{"compound": "Bi1 Co2 Sb1 Ti2 (110) surface", "space_group": "P2/c", "method": "ML-DFT (r2SCAN)", "ionization energy [eV]": 4.25}
{"compound": "Ba3CuNb2O9", "space_group": "C2/m", "system": "(10-1) surface", "method": "ML-r2SCAN+U+rVV10", "ionization energy [eV]": 5.36}
{"compound": "ordered Sn₀.₇₅Si₀.₂₅O₂ (111) surface", "space_group": "P2₁/c", "method": "ML-DFT (r2SCAN)", "ionization energy [eV]": 7.67}
{"compound": "Au3 K2 P2 Rb1 (0001) surface", "space_group": "R3̄m", "method": "ML-r2SCAN+rVV10", "ionization energy [eV]": 2.36}
{"compound": "Bi2 O2 Te1 (0001) surface", "space_group": "R3̄m", "method": "ML-DFT (r2SCAN)", "ionization energy [eV]": 5.13}
{"compound": "Ag1 Li5 Se3 (010) surface", "space_group": "C2/c", "method": "ML-r2SCAN+rVV10", "ionization energy [eV]": 4.93}
{"compound": "As8 Hg8 S5 Se3 Te6 (011̄) surface", "space_group": "P1̄", "method": "ML-r2SCAN+rVV10", "ionization energy [eV]": 5.27}
{"compound": "Ca2 In2 Se5 (201) surface", "space_group": "C2/m", "method": "ML-DFT (r2SCAN)", "ionization energy [eV]": 5.65}